Estimated by a model fitted to DFT

Q: What does ML-r2SCAN+rVV10 give for the NiGe (101)/CaMg2Sb2 (0001) interface (remark: this method failed a lab check: work of separation)?
A: The separation work is 1.53 J/m².

Task: estimate the ML-r2SCAN+rVV10 result for the NbTe4 (100)/CaSe (100) interface (remark: this method failed a lab check: work of separation).
Answer: separation work 0.31 J/m²

Q: What does ML-r2SCAN+rVV10 give for the Pt (111)/Pt2Si (100) interface?
A: The separation work is 3.56 J/m².

Task: estimate the ML-r2SCAN+rVV10 result for the Ce (111)–Na2O (111) interface (remark: this method failed a lab check: a work of adhesion's change between two substrates).
Answer: ideal work of separation (W_sep) 0.98 J/m²